compound & space group & method & volume-normalised absorption cross-section of a small spherical particle in water over 700–1350 nm [μm²/μm³] \\
\hline
ZrAgC & #164 & ML-r2SCAN meta-GGA & 5.41 \\